# Values estimated by a neural network for real and hypothetical materials (not calculations)

We ran ML-DFT (r2SCAN) on the (010) surface plane of MgRuO$_4$ (Cmmm, No. 65) and found that its surface energy is 0.56 J/m².